Approximate values from a learned model for possibly hypothetical materials (not first-principles results)

ML-HSE06 run on Cs2LiFeCl6 (space group Fm-3m) finished: electronic contribution to the dielectric constant = 3.25
ML-r²SCAN and r²SCAN+rVV10 run on BaSrAuP (space group F-43m) finished: electronic contribution to the dielectric constant = 16.1
ML-HSE06 run on LiPrHfO4 (space group P4/nmm) finished: electronic contribution to the dielectric constant = 3.83
ML-r2SCAN run on ordered SbOBr0.5Cl0.5 (space group P4mm) finished: electronic contribution to the dielectric constant = 5.81
ML-r2SCAN run on Nb2Co2AlBi (space group I-42d) finished: r2SCAN high-frequency relative permittivity = 23.7
ML-r2SCAN run on BeAlRhO4 (space group Imma) finished: r2SCAN high-frequency relative permittivity = 4.67
ML-HSE06 run on lithium metagallate (LiGaO2) (space group R-3m) finished: electronic contribution to the dielectric constant = 3.35
ML-HSE06 run on Al5Zn5In5Po6Te9S5 (space group C2/c) finished: electronic contribution to the dielectric constant = 7.83
ML-HSE06 run on strontium pyroantimonate (Sr2Sb2O7) (space group C2/m) finished: electronic contribution to the dielectric constant = 2.94
ML-HSE06 run on RbSrLaBr6 (space group P-31c) finished: electronic contribution to the dielectric constant = 2.70
ML-r2SCAN run on Pb(SeO3)2 (space group P21/c) finished: electronic contribution to the dielectric constant = 4.11
ML-HSE06 run on LaZnInTe3 (space group P21/m) finished: electronic contribution to the dielectric constant = 9.6
ML-r2SCAN run on Ca2CdBi6O12 (space group P21) finished: r2SCAN high-frequency relative permittivity = 5.06
ML-r2SCAN run on ordered Hg0.25Zn0.75Se (space group P-43m) finished: r2SCAN high-frequency relative permittivity = 7.44
ML-HSE06 run on YAsO3 (space group Ama2) finished: electronic contribution to the dielectric constant = 3.42
ML-r2SCAN run on bismuth tetrathiophosphate (BiPS4) (space group Ibca) finished: r2SCAN high-frequency relative permittivity = 7.26
ML-r2SCAN run on Mg2Ga3SiO8 (space group P212121) finished: r2SCAN high-frequency relative permittivity = 3.56
ML-r2SCAN run on Mg2VO3 (space group P-3m1) finished: r2SCAN high-frequency relative permittivity = 4.08
ML-HSE06 run on Cs2Lu6N2Te7 (space group C2/m) finished: electronic contribution to the dielectric constant = 6.40
ML-r2SCAN run on NaY2Al7C7 (space group P-6m2) finished: r2SCAN high-frequency relative permittivity = 8.8
ML-HSE06, on the structure from r²SCAN+U run on NiZrO3 (space group C2/m) finished: electronic contribution to the dielectric constant = 4.25
ML-r2SCAN run on BaCdS2 (space group R3) finished: r2SCAN high-frequency relative permittivity = 5.02
ML-r²SCAN+rVV10 and HSE06 run on Mg2ZnSb6F36 (space group P-1) finished: electronic contribution to the dielectric constant = 2.06
ML-r2SCAN run on YMg4TiAl2N7 (space group Pmn21) finished: electronic contribution to the dielectric constant = 5.02